a-SiAsSbS (atomic ratio Si:As:Sb:S = 4:6:10:80) was studied in ML-r2SCAN+D3 (remark: a learned potential made the glass), where its formation energy E_f equals -0.07 eV per atom.